# Learned estimates of DFT results for known or invented materials (not calculations)

| formula | symmetry | system | method | surface energy [J/m2] |
|---|---|---|---|---|
| MnC4 | I4/m | (121) surface | ML-DFT (r2SCAN) | 0.53 |
| Mo2As10Pd5W3 | P-6m2 | (10-12) surface | ML-DFT (PBEsol) | 1.41 |
| orthorhombic B4 Ti1 Y1 | Pbam | (211) facet | ML-r2SCAN+rVV10 | 2.62 |
| InB$_{3}$O$_{6}$ | P6$_{3}$mc | (10-10) surface | ML-DFT (r2SCAN) | 0.57 |
| Ba$_{2}$SbO$_{2}$Se$_{2}$ | I4/mmm | (001) surface | ML-DFT (r2SCAN) | 0.21 |
| NbK$_{2}$CsO$_{4}$ | I-42m | (211) surface | ML-DFT (r2SCAN) | 0.37 |
| Ni$_{7}$Ge$_{2}$ | P2$_{1}$/m | (10-1) surface | ML-DFT (r2SCAN) | 1.87 |
| Ga$_{6}$Cu$_{4}$Sr | P-6m2 | (20-21) surface | ML-DFT (r2SCAN) | 0.91 |